Estimates for ideal, clean interfaces

LaRh2(111) on Mo(100) | surrogate r²SCAN+rVV10 | work of separation 3.6 J/m²
I4/mmm Pr2O2Te(101) on C2/m Gd3BiO3(001) | surrogate r²SCAN+rVV10 | work of separation 2 J/m²
I4/mmm Pt2Si(100) on Pm-3m BaZrO3(100) | surrogate r²SCAN+rVV10 (remark: this method failed a lab check: work of separation) | work of separation 1.2 J/m²
I41md NbAs(001) on Cc Ga2S3(010) | surrogate r²SCAN+rVV10 (remark: this method failed a lab check: work of separation) | work of separation 1.9 J/m²
TiSb2(101) on Fe2B(101) | surrogate r²SCAN+rVV10 | work of separation 2.8 J/m²
Ti8C5(01-12) on ZrTe3(001) | surrogate r²SCAN+rVV10 | work of separation 1.9 J/m²
MoP2(111) on PtCoO2(0001) | surrogate r²SCAN+rVV10 | work of separation 5 J/m²
WN(10-10) on TaSb2(10-1) | surrogate r²SCAN+rVV10 | work of separation 0.6 J/m²